Estimates for ideal, clean interfaces

Compound  Method  Remark  W_sep [J/m^2]
hexagonal BeO (101̄0) covered by orthorhombic ScSi (111)  ML-predicted r2SCAN+rVV10  this method failed a lab check: work of separation  0.63
rhombohedral AgScO₂ (011̄2) covered by orthorhombic InBr (010)  ML-predicted r2SCAN+rVV10  -  0.56
TiAl3-type NbGa₃ (101) covered by tetragonal Mn₃Ga (001)  ML-predicted r2SCAN+rVV10  -  3.29
spinel ZnCr₂O₄ (100) covered by cubic NaBr (100)  ML-predicted r2SCAN+rVV10  -  0.84